Predictions of a model fitted to DFT

## LaInS3 (Cmc21, orthorhombic)
ML-r2SCAN+rVV10, without spin-orbit coupling, averaged at 300 K, over all directions results
direction-averaged hole mass: 1.23 m0

## SrNiSnO(PO4)2 (P-1, triclinic)
ML-r2SCAN+U results
effective hole mass: 7.8 m0